Machine-learning estimates, not calculations

monoclinic ZrO2, W atom occupying a Zr site beside a Sn atom occupying a Zr site by ML-predicted HSE06 (remark: shallow levels aren't counted) → (-2/-3) level measured from the valence band maximum 5.16 eV
HfZrO4 (Pc), Cd atom occupying a Zr site paired with a K interstitial, an ordered alloy by estimated HSE06 (remark: shallow levels aren't counted) → location of ε(0/-1) above the valence band edge 0.93 eV